Approximate values from a learned model (not calculations).

ML-DD-RSH-CAM run on AgAsO5Sn in C2/c, #15, N substituting for O (remark: further charges may be stable) finished: E(0/-) - E_VBM = 2.24 eV
ML-r2SCAN with HSE06 band edges run on europium tantalate (EuTaO4) in C2/m, #12, Ti substituting for Ta (remark: further charges may be stable) finished: E(0/-) - E_VBM = 1.06 eV
ML-HSE06 run on O6P2Pt in Pmna, #53, O interstitial (remark: further charges may be stable) finished: E(0/-) - E_VBM = 1.45 eV
ML-r2SCAN with HSE06 band edges run on LiCdAlP2 in I212121, Li vacancy (remark: further charges may be stable) finished: E(0/-) - E_VBM = 0.07 eV
ML-DD-RSH-CAM run on BaSn(PO4)2 in C2/m, K on Ba's site (remark: further charges may be stable) finished: E(0/-) - E_VBM = 2.38 eV
ML-r2SCAN+rVV10 with HSE06 band edges run on ZnAs2O4 in P21/c, Zn on As's site (remark: further charges may be stable) finished: E(0/-) - E_VBM = 1.40 eV
ML-DD-RSH-CAM run on molybdic anhydride (MoO3) in P2_1/m, #11, Nb substituting for Mo (remark: further charges may be stable) finished: E(0/-) - E_VBM = 2.41 eV
ML-r2SCAN+rVV10 with HSE06 band edges run on Sr3InSe4Br in I4/mcm, Se on Br's site (remark: further charges may be stable) finished: E(0/-) - E_VBM = 0.63 eV
ML-r2SCAN+rVV10 with HSE06 band edges run on barium triselenide (BaSe3) in P-42_1m, #113, As substituting for Se (remark: further charges may be stable) finished: E(0/-) - E_VBM = 0.93 eV
ML-r2SCAN with HSE06 band edges run on Ga2O7Sr4 in P2_1/c, #14, Ga monovacancy (remark: further charges may be stable) finished: E(0/-) - E_VBM = 1.82 eV
ML-DD-RSH-CAM run on stannite Cu2HgS4Sn, Cu monovacancy (remark: further charges may be stable) finished: E(0/-) - E_VBM = 0.04 eV
ML-HSE06 run on barium borophosphate (BaBPO5) in P3_221, #154, N substituting for O (remark: further charges may be stable) finished: E(0/-) - E_VBM = 2.22 eV
ML-HSE06 run on In2P4SnZn in I-42m, #121, P monovacancy (remark: further charges may be stable) finished: E(0/-) - E_VBM = 1.03 eV
ML-HSE06 run on Ca2O6PtSn in P2_1/c, #14, C substituting for O (remark: further charges may be stable) finished: E(0/-) - E_VBM = 2.09 eV
ML-DD-RSH-CAM run on Cd2Zn2TeSe3 in C2, N on Se's site (remark: further charges may be stable) finished: E(0/-) - E_VBM = 0.16 eV
ML-HSE06 run on Ba3P4Sn in Pnma, #62, O substituting for P (remark: further charges may be stable) finished: E(0/-) - E_VBM = 0.83 eV
ML-DD-RSH-CAM run on NiPb15S48 in P1, #1, S monovacancy (remark: further charges may be stable) finished: E(0/-) - E_VBM = 1.12 eV
ML-r2SCAN with HSE06 band edges run on GaLuO6Zn3 in R3m, #160, Cr substituting for Zn (remark: further charges may be stable) finished: E(0/-) - E_VBM = 3.78 eV
ML-r2SCAN with HSE06 band edges run on hafnium(IV) oxide (HfO2) in Pbca, #61, Nb substituting for Hf (remark: further charges may be stable) finished: E(0/-) - E_VBM = 4.34 eV
ML-r2SCAN with HSE06 band edges run on CaAg2ZrF8 in Pmmm, Zr on Ca's site (remark: further charges may be stable) finished: E(0/-) - E_VBM = 4.06 eV
ML-r2SCAN+rVV10 with HSE06 band edges run on O2P8SSe3Te6 in P2_1/c, #14, Se antisite on the P site (remark: further charges may be stable) finished: E(0/-) - E_VBM = 0.80 eV
ML-HSE06 run on InO3Sc in R-3, #148, Mg substituting for In (remark: further charges may be stable) finished: E(0/-) - E_VBM = 0.62 eV
ML-r2SCAN with HSE06 band edges run on AlInS2 in I-4m2, #119, Al antisite on the In site (remark: further charges may be stable) finished: E(0/-) - E_VBM = 1.03 eV